Predictions of a model fitted to DFT for real and hypothetical materials (not simulated directly)

compound; symmetry; system; functional; remark; result
triclinic C10H24Al2I6P2; P-1, triclinic; -; ML-r²SCAN+rVV10; -; mean electron effective mass 1.81 m_e
trigonal Ba2Ti8Bi2Ir2N11; P-3m1, trigonal; -; ML-r²SCAN; -; bulk modulus 140 GPa
AlP0.625Sb0.375/GaAs on Ge0.875Sn0.125(001); -; -; ML-HSE06 + spin-orbit coupling; this method failed a lab check; electron barrier from the first layer into the second -0.13 eV
rhombohedral Ba3Ga(BO3)3(10-14) surface; R-3, rhombohedral; -; ML-r²SCAN; -; surface energy 0.74 J/m2
cubic strontium (Sr); Fm-3m, cubic; dilute solid solution of iron; ML-r²SCAN; -; heat of solution from its element 1.69 eV
K3OI(110)/Si3Ge(112) [diamond structure (110)]; -; -; ML-r²SCAN+rVV10; this method failed a lab check; work of separation 0.53 J/m²
cubic ZrPtCu4(210) surface; F-43m, cubic; -; ML-r²SCAN; -; work function 4.35 eV
NbRh3(111) deposited on Al2Si2O7(110) [C2/m]; -; -; ML-r²SCAN+rVV10 with HSE06 band edges; this method failed a lab check; electron barrier 2.71 eV
LiAc2TaO6; P21/c; -; ML-r²SCAN; -; hole mass 3.6 m_e
monoclinic In2BiN(11-2) surface; P2/m, monoclinic; -; ML-r²SCAN+rVV10; -; surface energy 0.45 J/m2
hexagonal Cu16B4W3C2(10-10) surface; P63/mmc, hexagonal; -; ML-r²SCAN; -; work function 4.77 eV
monoclinic Na2Cu2(P2O7)F2; C2/c, monoclinic; -; ML-r²SCAN; -; shear modulus 30.0 GPa
SiGe covered by a-Al0.9Si0.1O1.13N0.28; -; -; ML-r²SCAN with hybrid band edges; "a learned potential made the glass; this method failed a lab check"; electron barrier 1.90 eV
interface of SrHfxTi1−xO3 (x = 0.5) with KxNa1−xNbO3 (x = 0.5) grown on SrHf0.25Ge0.75O3(001); -; -; an ML model of a dielectric-dependent hybrid + spin-orbit coupling; this method failed a lab check; electron barrier from the first layer into the second -1.51 eV
LaTe(100)/CuS(0001); -; -; ML-r²SCAN+rVV10; this method failed a lab check; work of separation 1.93 J/m²
orthorhombic distrontium silicate (Sr2SiO4); Pnma, orthorhombic; (101) slab, from the bulk band edges; ML-HSE06; -; ionization energy 5.22 eV
P3221 SiO2(01-11) on R-3m Ca2AsI(0001), fit 2; -; -; ML-r²SCAN+rVV10 with HSE06 band edges; -; valence offset (film less substrate) -4.57 eV
triclinic LaIn2B3O6(20-1) surface; P1, triclinic; -; ML-r²SCAN; -; ionization energy 4.47 eV
cubic Sr2PdGeO6; Fm-3m, cubic; -; ML-r²SCAN+rVV10; -; predicted band gap 0.15 eV
PbGeC2; R-3m; (11-23) surface; an ML model of the study of adsorption in HSE06+D4 (starting from r²SCAN's structures); -; adsorption energy of C by HSE06+D4 3.33 eV
glassy CoTaBP (atomic ratio Co:Ta:B:P = 44:21:20:15); -; -; ML-r²SCAN; "a learned potential made the glass; the modulus is about 15% above a fully relaxed glass's"; Young's modulus 205 GPa
monoclinic Pb11CdGe4S16; Cm, monoclinic; -; ML-HSEsol; -; predicted band gap 1.14 eV
tetragonal AgAu2Se(112) surface; I4mm, tetragonal; -; ML-r²SCAN+rVV10; -; work function 5.06 eV
B1 aluminium nitride; -; Mg_Al; ML-r²SCAN with HSE06 band edges; further charges may be stable; transition level above valence band (0/-1) 0.23 eV